Estimated by a model fitted to DFT

When a Cu3Au(111)/BaSO4(100) stack is calculated with estimated r2SCAN+rVV10 (remark: this method failed a lab check: a work of adhesion's change between two substrates), the W_sep is 0.51 J/m^2.
We ran estimated r2SCAN+rVV10 on hexagonal Hf(10-10)/tetragonal CuMnAs(100) and found that its W_sep is 3.19 J/m^2.
When Pm-3n V3Sb(110) on Pm-3m SrMg(110) is calculated with estimated r2SCAN+rVV10, the W_sep is 2.17 J/m^2.
We ran estimated r2SCAN+rVV10 on hexagonal Ti(10-10)/tetragonal Ba2PbO4(001) (remark: this method failed a lab check: work of separation) and found that its W_sep is 4.05 J/m^2.
When cubic YB6(111)/tetragonal TaO2(100) is calculated with estimated r2SCAN+rVV10, the W_sep is 1.91 J/m^2.